{"formula": "NaIn(CO₃)₂", "sg": "R3̄", "xc": "ML-r²SCAN shifted to the HSE06 gap", "long-wavelength refractive index": 1.66}
{"formula": "MgCdGa₄S₈", "sg": "P4̄", "xc": "ML-r²SCAN shifted to the HSE06 gap", "long-wavelength refractive index": 2.25}
{"formula": "Ba3CaNp2O9", "sg": "P-3m1", "xc": "ML-r²SCAN+U shifted to the HSE06 gap", "long-wavelength refractive index": 2.01}
{"formula": "Ba3C3Te", "sg": "P-6m2", "xc": "ML-r²SCAN shifted to the HSE06 gap", "long-wavelength refractive index": 2.37}